Surrogate-model predictions

| Formula | Case | Functional | Binding energy (attraction positive) for Cu_i(-1) + H_i(-1) → Cu_i–H_i(-2) [eV] |
|---|---|---|---|
| monoclinic HfO2 | Cu_i-H_i pair | ML-HSE06 | 0.15 |